Surrogate-model predictions for known or invented materials:

[ML-r²SCAN+rVV10 and r²SCAN] BeSnAsP (space group Cc): elastic constant C33 = 133 GPa
[ML-r²SCAN] Ir4ScZr3 (space group P4/mmm, tetragonal): elastic constant C33 = 265 GPa
[ML-r²SCAN] UCsSbO6 (space group P1, triclinic): elastic constant C33 = 88 GPa
[ML-r²SCAN] MgSrSi2 (space group Pmc2_1, orthorhombic): elastic constant C33 = 107 GPa
[ML-r²SCAN] HfMg2Nb6Sn4 (space group P6/mmm): elastic constant C33 = 242 GPa
[ML-r²SCAN] CoHf3B8 (space group P6/mmm, hexagonal): elastic constant C33 = 463 GPa
[ML-r²SCAN+U] SrAsSn(PO4)3 (space group R-3): elastic constant C33 = 116 GPa
[ML-r²SCAN] ZrZnGaB4W (space group Amm2, orthorhombic): elastic constant C33 = 369 GPa